Estimates, from a fitted model

For each compound: ML-estimated fundamental band gap [electronvolts]; ML-estimated shear modulus [GPa]; ML-estimated Debye temperature [K]
Ho2MgO4: 5.8, 74, 439
Y4Ti(SeS)4: 0.41, 31, 276
Sr0.01Ba0.99NClO3: 4.5, 13, 234
Zr0.1Ti0.9S3: 1.1, 27, 330
RbLaHo2S5: 2.5, 28, 250
TlNdSe3: 1.2, 19, 178
MgHg3B2S7: 2.4, 14, 181
Sc8Fe3SiS13: 1.2, 43, 405
O2SeY2: 3.7, 65, 415
Cs2AgBi0.45Sb0.55Br6: 2.1, 9, 138
Ba3InO4Cl (No. 140): 3.9, 32, 265
CoBr1.8Cl0.2: 3.6, 9, 150
Al0.29Ga1.71O3: 5.2, 80, 587
La2MgIn2S7: 2.3, 28, 274
SrEu6Si3La4.2B1.8H2O26: 3.4, 52, 401
yttrium oxide bromide: 5.8, 27, 261